Machine-learning estimates, not calculations

HfO2, N on O moving with a neighbouring V_O carrying total charge +1, polar orthorhombic
functional: estimated r2SCAN
migration energy: 1.32 eV

HfSiO4 (I41/amd), La_Hf-N_O pair
functional: ML-predicted HSE06
binding energy (positive if they attract) (Fermi level at mid-gap): -0.7 eV

alpha-Al2O3 (R-3c), Ca-on-Al substitution with Sc at a site normally held by Al as its nearest neighbour
functional: estimated HSE06
remark: shallow levels aren't counted
transition level above valence band (0/-1): 1.14 eV

4H-SiC (P63mc), interstitial Fe in the first coordination shell of Ga substituting for Si
functional: ML-estimated HSE06
remark: shallow levels aren't counted
energy of the 0/-1 transition above the valence band top: 2.73 eV

ZnO (P63mc), Ti on interstitial sites in charge state +4, wurtzite
functional: ML-predicted r2SCAN
diffusion barrier: 1.46 eV

Y2O3, Ti atom at an interstitial site in charge state 0, bixbyite
functional: estimated HSE06
rate-limiting migration barrier: 1.52 eV

tetragonal SrTiO3, one N atom in place of a host O atom directly beside the Ga_Sr substitutional defect
functional: surrogate HSE06
remark: shallow levels aren't counted
(+5/+4) level measured from the valence band maximum: 1.37 eV

Ge-I, extra, interstitial O atom beside an extra, interstitial C atom
functional: estimated HSE06
binding energy associated with C_i(0) + O_i(0) → C_i–O_i(0): 1.26 eV

MgO (Fm-3m), V_Mg defect next to F at a site normally held by O
functional: ML-HSE06
binding energy of the pair in charge state +1: 0.62 eV

monoclinic ZrO2 (P21/c), first-neighbour pair formed by the Ti-on-Zr substitution and S at a site normally held by O
functional: ML-HSE06
binding energy (positive if they attract) (between neutral defects): 0.64 eV

InGaZnO4 (P2/m), Sc replacing an In atom next to a Fe_i interstitial, an ordered alloy
functional: estimated HSE06
association energy for Sc_In(0) + Fe_i(+3) → Sc_In–Fe_i(+3): 0.23 eV

S1 Zn1 (F-43m, #216), interstitial vanadium diffusion, zinc-blende, q = +3
functional: surrogate r2SCAN meta-GGA
migration barrier: 1.3 eV

zinc-blende SiGe, complex of an In atom occupying a Ge site and a Mn_i interstitial, an ordered alloy
functional: ML-estimated HSE06
binding energy in the neutral charge state: 1.4 eV

zinc-blende GaAs (F-43m), B on Ga's site next to F on As's site
functional: ML-HSE06
remark: shallow levels aren't counted
(0/-2) level measured from the valence band maximum: 1.31 eV

rhombohedral LaAlO3, Mn on Al's site next to interstitial H
functional: ML-predicted HSE06
fixed-charge binding energy for Mn_Al(-1) + H_i(-1) → Mn_Al–H_i(-2): 0.19 eV

bulk hexagonal BN, Sc occupying one B site adjacent to the Al-on-B substitution
functional: ML-estimated HSE06
remark: shallow levels aren't counted
transition level above valence band (-1/-2): 4.86 eV

ZnTe, Nb(i)(+1), zinc-blende
functional: ML-predicted r2SCAN
migration energy: 1.17 eV

diamond cubic Si, Ni atom at an interstitial site paired with interstitial Si
functional: surrogate HSE06
binding energy (positive if they attract) (Ni_i(0) + Si_i(0) → Ni_i–Si_i(0)): 0.79 eV

zinc-blende CdTe, 0 state of O_Te–V_Te pair
functional: estimated r2SCAN
long-range migration barrier: 1.68 eV

TiN, diffusing He interstitials, rock-salt
functional: estimated r2SCAN
migration energy: 0.69 eV

GeO2, Mn_i(+4), α-quartz
functional: estimated r2SCAN
hopping barrier for long-range diffusion: 0.68 eV

wurtzite GaN, Ga interstitial next to an O_i interstitial
functional: surrogate HSE06
remark: shallow levels aren't counted
position of the +3/+1 level above the VBM: 1.21 eV

AlAs (F-43m), interstitially diffusing Mo, q = +3, zinc-blende
functional: surrogate r2SCAN
migration barrier: 1.8 eV

BeO (P63mc), As migration by the vacancy mechanism, wurtzite, on O's site, paired with a vacancy of O, charge +3
functional: surrogate r2SCAN
kinetic barrier to long-range diffusion: 2.82 eV

β-Ga2O3 (C2/m), Hf on Ga's site next to Ta on Ga's site
functional: estimated HSE06
remark: shallow levels aren't counted
location of ε(+3/+2) above the valence band edge: 2.97 eV

diamond-cubic carbon, vanadium interstitial migration, q = +3
functional: ML-predicted DFT-r2SCAN
migration barrier: 2.6 eV

hexagonal La2O3, F substituting for O as a nearest neighbour of the Sr-on-La substitution
functional: ML-predicted HSE06
neutral binding energy: 4.8 eV

molybdenite (MoS2) (No. 194), Cu interstitial adjacent to the vanadium interstitial
functional: estimated HSE
remark: shallow levels aren't counted
E(+1/0) - E_VBM: 1.07 eV

alpha-quartz SiO2, one Sb atom in place of a host Si atom next to the Ge_Si substitutional defect
functional: estimated HSE06
pair binding energy (Ge_Si(0) + Sb_Si(-1) → Ge_Si–Sb_Si(-1)): 0.31 eV

fluorite CaF2, Cr_i interstitial beside Be replacing a Ca atom
functional: ML-estimated HSE06
remark: shallow levels aren't counted
ε(+4/+3) above the valence band maximum: 0.28 eV

zinc-blende ZnSe, Sn_Zn-W_Zn pair
functional: ML-HSE06
binding energy (positive if they attract) (Fermi level at the conduction band's bottom): 0.23 eV

anatase TiO2, nearest-neighbour pair of substitutional S on the O site and an extra Co atom between lattice sites
functional: ML-predicted HSE06
binding energy of the complex formed via S_O(+4) + Co_i(+2) → S_O–Co_i(+6): -0.82 eV